Predictions of a model fitted to DFT for real and hypothetical materials (not calculations):

Compound; Symmetry; Case; Functional; Result
CuNb4O11; Cm, monoclinic; -; ML-r²SCAN+U; estimated energy band gap 1.82 eV
(3 1 -1)-oriented Ba2GeO6Pd surface; C2/m, monoclinic; from the bulk band edges; ML-HSE06 hybrid DFT; ionization potential 6.82 eV